ML-r²SCAN on a learned potential's paths predicts that diffusion of interstitial Pd in HfPd6Bi in P4/mmm (path: the easiest) has an activation energy for migration of 0.4 eV.

ML-r²SCAN+rVV10 gives a TiSe2 contact to phosphorene monolayer an unrelaxed work of separation W_sep of 0.3 J m⁻².

ML-r2SCAN meta-GGA gives a-Si0.53La0.38Y0.09O1.465N0.2 (remark: a learned potential made the glass) a formation energy of -3.1 eV/atom.

ML-r2SCAN meta-GGA gives MgBeSi2As4 in I-4 an estimated band gap of 1.4 eV.

ML-r2SCAN meta-GGA predicts that the Y3Ni2 (100) surface in P42/mnm has a surface energy σ of 1.2 J m⁻².

ML-HSE06 hybrid DFT gives a v(O) center in Lu2WO6 in P212121 (remark: further charges may be stable) an E(-/0) - E_VBM of 4.6 eV.

ML-HSE06 hybrid DFT predicts that Cs2AgVSe4 in Fddd has a high-frequency relative permittivity of 4.5.

ML-r²SCAN+rVV10 gives Rb2Ag2ThSe4 in C2/m a me* of 0.6 m₀.

ML-r²SCAN+rVV10 gives Ca(111) on Al-ended Ta2AlC(0001) (211 MAX structure) (remark: this method failed a lab check) a work of interfacial separation per unit area of 2.0 J m⁻².

ML-r2SCAN meta-GGA predicts that LaBiP2O8 in I-4m2 has a shear modulus of elasticity of 41 GPa.

ML-r2SCAN meta-GGA predicts that the Au host with Hg solute at T = 700 K has a Gibbs free energy of grain boundary segregation of -0.3 eV.

ML-HSE06 hybrid DFT gives BiTa3O9 in P21/m an estimated band gap of 4.3 eV.